1. amorphous Si66La21Ti13 oxide: ML-DFT-r2SCAN (remark: a learned potential made the glass) energy of formation per atom -3.1 eV atom⁻¹
2. amorphous Ge26As33Te41 (at.%): ML-r2SCAN+D3 (remark: a learned potential made the glass) energy of formation per atom 0.1 eV atom⁻¹
3. amorphous Si0.5Sc0.5O1.07N0.46: ML-DFT-r2SCAN (remark: a learned potential made the glass) energy of formation per atom -2.7 eV atom⁻¹
4. amorphous Ga10Ge26Se64 (at.%): ML-r2SCAN+D3 (remark: a learned potential made the glass) energy of formation per atom -0.3 eV atom⁻¹
5. amorphous Ga0.57Sc0.24Ta0.19O1.05N0.43: ML-DFT-r2SCAN (remark: a learned potential made the glass) energy of formation per atom -2.2 eV atom⁻¹
6. amorphous Si60Ti37Sc3 oxynitride with 35% N: ML-DFT-r2SCAN (remark: a learned potential made the glass) energy of formation per atom -2.2 eV atom⁻¹
7. amorphous Si18Sb12Se12S58 (at.%): ML-r2SCAN+D3 (remark: a learned potential made the glass) energy of formation per atom -0.4 eV atom⁻¹
8. amorphous La49Ti27Si24 oxide: ML-DFT-r2SCAN (remark: a learned potential made the glass) energy of formation per atom -3.4 eV atom⁻¹
9. amorphous Si0.98Sr0.02O1.62N0.24: ML-DFT-r2SCAN (remark: a learned potential made the glass) energy of formation per atom -2.6 eV atom⁻¹
10. amorphous Ga11Ge11As12Se66 (at.%): ML-r2SCAN+D3 (remark: a learned potential made the glass) energy of formation per atom -0.2 eV atom⁻¹
11. amorphous (Al2O3)0.258(SiO2)0.491(MgO)0.252: ML-DFT-r2SCAN (remark: a learned potential made the glass) energy of formation per atom -3.0 eV atom⁻¹
12. amorphous Ge12As29Te59 (at.%): ML-r2SCAN+D3 (remark: a learned potential made the glass) energy of formation per atom 0.1 eV atom⁻¹
13. amorphous Ge22As38Te28Se12 (at.%): ML-r2SCAN+D3 (remark: a learned potential made the glass) energy of formation per atom 0.1 eV atom⁻¹
14. amorphous Ga22Te35S43 (at.%): ML-r2SCAN+D3 (remark: a learned potential made the glass) energy of formation per atom -0.3 eV atom⁻¹
15. amorphous Ge6Si16Se78: ML-r2SCAN+D3 (remark: a learned potential made the glass) energy of formation per atom -0.2 eV atom⁻¹
16. amorphous (Al2O3)0.22(SiO2)0.341(SrO)0.256(TiO2)0.183: ML-DFT-r2SCAN (remark: a learned potential made the glass) energy of formation per atom -3.2 eV atom⁻¹